Properties predicted by machine learning

With ML-r²SCAN, we obtain for Se$_{8}$Ta$_{5}$ in Pmma, #51 an interband ε$_{2}$ averaged over 800–2500 nm of 12.1.
Calculations on Al$_{7}$AuCa$_{2}$ in P4mm, #99 with ML-r²SCAN yield an interband ε$_{2}$ averaged over 800–2500 nm of 28.8.
Calculations on N$_{11}$Si$_{2}$Ti$_{11}$Zr in Fm$\bar{3}$m, #225 with ML-r²SCAN yield an interband ε$_{2}$ averaged over 800–2500 nm of 44.7.
Calculations on CaCu$_{2}$Sr$_{2}$ in P4/mbm, #127 with ML-r²SCAN yield an interband ε$_{2}$ averaged over 800–2500 nm of 36.9.
With ML-r²SCAN, we obtain for OP$_{3}$Sc$_{8}$Se$_{4}$ in R$\bar{3}$m, #166 an interband ε$_{2}$ averaged over 800–2500 nm of 12.9.
With ML-r²SCAN, we obtain for AuNiPd$_{6}$ in P4/nbm, #125 an interband ε$_{2}$ averaged over 800–2500 nm of 48.0.
With ML-r²SCAN, we obtain for Sr3Zn2Si2 in C2/m an interband ε$_{2}$ averaged over 800–2500 nm of 16.1.
Calculations on Ni$_{5}$Ru$_{6}$ in Immm, #71 with ML-r²SCAN yield an interband ε$_{2}$ averaged over 800–2500 nm of 96.2.
Calculations on Ca$_{2}$Mg$_{5}$Pt$_{4}$ in Immm, #71 with ML-r²SCAN yield an interband ε$_{2}$ averaged over 800–2500 nm of 41.0.
Calculations on C$_{3}$Hf$_{4}$Pd in R$\bar{3}$m, #166 with ML-r²SCAN yield an interband ε$_{2}$ averaged over 800–2500 nm of 34.4.
Calculations on Al$_{2}$AuMn in P4/mmm, #123 with ML-r²SCAN yield an interband ε$_{2}$ averaged over 800–2500 nm of 20.1.
With ML-r²SCAN, we obtain for Ag$_{4}$Au$_{4}$GaInSc$_{6}$ in P$\bar{4}$m2, #115 an interband ε$_{2}$ averaged over 800–2500 nm of 33.6.